Estimates, from a fitted model

For each compound: ML-estimated characteristic Debye temperature [kelvin]; ML-estimated total thermal conductivity [W/mK]; ML-estimated ΔH_f [eV atom⁻¹]; ML-estimated modulus of compression [GPa]; ML-estimated highest phonon frequency [cm⁻¹]
ZnInCu0.99Ca0.01Se3: 230 2.1 -0.64 58 240
Be3As2: 495 16 -0.28 83 600
Ba2Y0.2Ho0.8Cu3O6.85 (Pmmm, #47): 389 5.2 -2.2 112 580
InSmTe: 199 9 -1.2 52 150
NiY2SrK2O6: 406 2.2 -2.8 92 630
LaNi2P1.07Ge0.93: 376 17 -0.9 122 320
Re7O3 (I-43m, #217): 366 21 -0.46 350 450
Rh2BaSb2: 209 14 -0.77 62 220
Bi2ZnSe4: 176 0.78 -0.45 37.7 190
YSb3: 204 14 -0.65 56 160
TiVSiMo: 514 16 -0.56 190 410
Be0.955Zn0.045: 1185 110 -0.03 111 800
P2Pd3: 245 20 -0.54 151 400
Pt4Tl8Ca3: 160 23 -0.46 71 170
CCe3Mg: 206 2.9 -0.30 46.4 370
Sn2Ti2Sb2OF2 (I4/mmm, #139): 215 3.1 -1.6 51 520
P63/mcm Zr5Ru0.29Si2.71: 393 12 -0.9 128 360
Cd0.95Hg0.05S: 211 5.8 -0.75 60 300
Ni2GaAl: 388 64 -0.56 161 300
NbSe1.26S0.74: 229 5.5 -1.1 47.4 380
SnO0.06Se0.94: 189 1.2 -0.48 33.5 240
Fd-3m Zr2Cr2O7: 653 4.2 -3.1 213 770
K2HF3: 323 2.4 -2.6 28.1 1100
EuSi3: 384 10 -0.44 78 400
AlTiO2: 757 9 -2.8 198 680
PrCd4Sb12: 185 2.1 -0.20 43.7 170
Ga3LuGe2: 262 19 -0.38 75 240
BiRhLa (Pnma, #62): 198 3.4 -0.9 87 170
Pt4LuYb (F-43m, #216): 227 12 -1.0 185 230
Cu3LuB2: 396 29 -0.31 150 600
NbFeSi0.94Ge0.06: 469 7.3 -0.59 201 440
LaSn2Rh2 (P4/nmm, #129): 227 16 -0.8 108 210